Estimates from a network trained on simulations for real and hypothetical materials (not first-principles results):

V₁₀Mg₆N₁₅ (#166); ML-r2SCAN+rVV10; Im ε_inter at ħω = 0.75 eV 24
Al₂GaZnHo₄ (#166); ML-DFT-r2SCAN; Im ε_inter at ħω = 0.75 eV 7
Ta₇V₁₄SiIr₂ (#194); ML-DFT-r2SCAN; Im ε_inter at ħω = 0.75 eV 58
Sn₂Zn₄AlTi (#189); ML-DFT-r2SCAN; Im ε_inter at ħω = 0.75 eV 44
BaNi9P5 (P63/mmc); ML-DFT-r2SCAN; Im ε_inter at ħω = 0.75 eV 38
Y₈P₃Te₄Se (#166); ML-r2SCAN+rVV10; Im ε_inter at ħω = 0.75 eV 9
Sn₆Ca₅ (#71); ML-DFT-r2SCAN; Im ε_inter at ħω = 0.75 eV 27
Ir₂VNbCa (#119); ML-DFT-r2SCAN; Im ε_inter at ħω = 0.75 eV 39